Sr2LaAlGa2Pd3 (P-62m), (11-21) surface | ML-r2SCAN meta-GGA | r²SCAN adsorption energy of F -2.65 eV